Learned estimates of DFT results (not calculations):

[ML-r²SCAN] (Be,Cs)Ox-inserted amorphous SiO2/HfO2 (inserted cations: 75% Be, 25% Cs) (remark: a learned potential made the glass; this method failed a lab check; the HfO2 is largely crystalline): threshold shift = -0.551 V
[ML-r²SCAN] a-SiO2/a-HfO2 interface with NbO_x interlayer (remark: a learned potential made the glass; this method failed a lab check; the HfO2 is largely crystalline): threshold shift = -0.238 V
[ML-r²SCAN] (Ta,Tm)Ox-inserted amorphous SiO2/HfO2 (inserted cations: 50% Ta, 50% Tm) (remark: a learned potential made the glass; this method failed a lab check; the HfO2 is largely crystalline): threshold shift = -0.083 V
[ML-r²SCAN] (Zn,V)Ox-inserted amorphous SiO2/HfO2 (inserted cations: 50% Zn, 50% V) (remark: a learned potential made the glass; this method failed a lab check; the HfO2 is largely crystalline): threshold shift = -0.192 V
[ML-r²SCAN] (Sr,Ag)Ox-inserted amorphous SiO2/HfO2 (inserted cations: 75% Sr, 25% Ag) (remark: a learned potential made the glass; this method failed a lab check; the HfO2 is largely crystalline): threshold shift = -1.247 V
[ML-r²SCAN] (Tl,Pa)Ox-inserted amorphous SiO2/HfO2 (inserted cations: 75% Tl, 25% Pa) (remark: a learned potential made the glass; this method failed a lab check; the HfO2 is largely crystalline): threshold shift = -0.907 V
[ML-r²SCAN] amorphous SiO2/HfO2 with an oxide layer of 50% Ag and 50% Nb (remark: a learned potential made the glass; this method failed a lab check; the HfO2 is largely crystalline): threshold shift = -0.636 V
[ML-r²SCAN] (Pa,Ga)Ox-inserted amorphous SiO2/HfO2 (inserted cations: 50% Pa, 50% Ga) (remark: a learned potential made the glass; this method failed a lab check; the HfO2 is largely crystalline): threshold shift = -0.031 V
[ML-r²SCAN] (Ca,Dy)Ox-inserted amorphous SiO2/HfO2 (inserted cations: 50% Ca, 50% Dy) (remark: a learned potential made the glass; this method failed a lab check; the HfO2 is largely crystalline): threshold shift = -0.663 V
[ML-r²SCAN] amorphous SiO2/HfO2 with an oxide layer of 75% B and 25% Ta (remark: a learned potential made the glass; this method failed a lab check; the HfO2 is largely crystalline): threshold shift = -0.218 V
[ML-r²SCAN] (Ca,Ra)Ox-inserted amorphous SiO2/HfO2 (inserted cations: 50% Ca, 50% Ra) (remark: a learned potential made the glass; this method failed a lab check; the HfO2 is largely crystalline): threshold shift = -1.051 V
[ML-r²SCAN] (Eu,Ho)Ox-inserted amorphous SiO2/HfO2 (inserted cations: 50% Eu, 50% Ho) (remark: a learned potential made the glass; this method failed a lab check; the HfO2 is largely crystalline): threshold shift = -0.395 V
[ML-r²SCAN] (Ti,Ra)Ox-inserted amorphous SiO2/HfO2 (inserted cations: 75% Ti, 25% Ra) (remark: a learned potential made the glass; this method failed a lab check; the HfO2 is largely crystalline): threshold shift = -0.479 V
[ML-r²SCAN] (Ta,La)Ox-inserted amorphous SiO2/HfO2 (inserted cations: 50% Ta, 50% La) (remark: a learned potential made the glass; this method failed a lab check; the HfO2 is largely crystalline): threshold shift = -0.364 V
[ML-r²SCAN] amorphous SiO2/HfO2 with an oxide layer of 50% Nd and 50% Tm (remark: a learned potential made the glass; this method failed a lab check; the HfO2 is largely crystalline): threshold shift = -0.422 V
[ML-r²SCAN] (W,Be)Ox-inserted amorphous SiO2/HfO2 (inserted cations: 75% W, 25% Be) (remark: a learned potential made the glass; this method failed a lab check; the HfO2 is largely crystalline): threshold shift = -0.082 V
[ML-r²SCAN] (Be,Ce)Ox-inserted amorphous SiO2/HfO2 (inserted cations: 75% Be, 25% Ce) (remark: a learned potential made the glass; this method failed a lab check; the HfO2 is largely crystalline): threshold shift = -0.150 V
[ML-r²SCAN] stack with a mixed oxide of lithium (50%) and scandium (50%) between amorphous SiO2 and amorphous HfO2 at a coverage of 10.9×10¹⁴ cations/cm² (remark: a learned potential made the glass; this method failed a lab check; the HfO2 is largely crystalline): threshold shift = -0.590 V
[ML-r²SCAN] amorphous SiO2/HfO2 with an oxide layer of 75% Zr and 25% Ce (remark: a learned potential made the glass; this method failed a lab check; the HfO2 is largely crystalline): threshold shift = -0.294 V
[ML-r²SCAN] (Rb,Tb)Ox-inserted amorphous SiO2/HfO2 (inserted cations: 50% Rb, 50% Tb) (remark: a learned potential made the glass; this method failed a lab check; the HfO2 is largely crystalline): threshold shift = -1.210 V
[ML-r²SCAN] amorphous SiO2/HfO2 with an oxide layer of 75% Ac and 25% Y (remark: a learned potential made the glass; this method failed a lab check; the HfO2 is largely crystalline): threshold shift = -0.562 V
[ML-r²SCAN] (Al,Tm)Ox-inserted amorphous SiO2/HfO2 (inserted cations: 50% Al, 50% Tm) (remark: a learned potential made the glass; this method failed a lab check; the HfO2 is largely crystalline): threshold shift = -0.090 V
[ML-r²SCAN] amorphous SiO2/HfO2 with an oxide layer of 75% Nb and 25% C (remark: a learned potential made the glass; this method failed a lab check; the HfO2 is largely crystalline): threshold shift = -0.290 V
[ML-r²SCAN] amorphous SiO2/HfO2 with an oxide layer of 50% Ho and 50% Lu (remark: a learned potential made the glass; this method failed a lab check; the HfO2 is largely crystalline): threshold shift = -0.287 V
[ML-r²SCAN] (Mo,Ga)Ox-inserted amorphous SiO2/HfO2 (inserted cations: 50% Mo, 50% Ga) (remark: a learned potential made the glass; this method failed a lab check; the HfO2 is largely crystalline): threshold shift = -0.017 V
[ML-r²SCAN] (Sr,W)Ox-inserted amorphous SiO2/HfO2 (inserted cations: 75% Sr, 25% W) (remark: a learned potential made the glass; this method failed a lab check; the HfO2 is largely crystalline): threshold shift = -0.915 V
[ML-r²SCAN] (Tm,Y)Ox-inserted amorphous SiO2/HfO2 (inserted cations: 50% Tm, 50% Y) (remark: a learned potential made the glass; this method failed a lab check; the HfO2 is largely crystalline): threshold shift = -0.318 V
[ML-r²SCAN] WO_x-inserted amorphous SiO2/HfO2 at a cation dose of 10.9×10¹⁴ cm⁻² (remark: a learned potential made the glass; this method failed a lab check; the HfO2 is largely crystalline): threshold shift = -0.222 V
[ML-r²SCAN] (Sn,Tl)Ox-inserted amorphous SiO2/HfO2 (inserted cations: 75% Sn, 25% Tl) (remark: a learned potential made the glass; this method failed a lab check; the HfO2 is largely crystalline): threshold shift = -0.335 V
[ML-r²SCAN] (V,Sm)Ox-inserted amorphous SiO2/HfO2 (inserted cations: 75% V, 25% Sm) (remark: a learned potential made the glass; this method failed a lab check; the HfO2 is largely crystalline): threshold shift = -0.259 V
[ML-r²SCAN] amorphous SiO2/HfO2 with an oxide layer of 50% Ba and 50% Rb (remark: a learned potential made the glass; this method failed a lab check; the HfO2 is largely crystalline): threshold shift = -1.798 V
[ML-r²SCAN] (Sr,Al)Ox-inserted amorphous SiO2/HfO2 (inserted cations: 75% Sr, 25% Al) (remark: a learned potential made the glass; this method failed a lab check; the HfO2 is largely crystalline): threshold shift = -0.889 V